# Approximate values from a learned model for real and hypothetical materials (not first-principles results)

Calculations on monoclinic Zr6BeCuBr16 [Cc] (at 300 K) with ML-r²SCAN yield a Wigner coherence term as a percentage of total κL of 15.7. Calculations on triclinic Ca15PbSn16Si8P24 [P1] with ML-r²SCANh yield a predicted band-gap energy (incl. SOC) of 1.15 eV.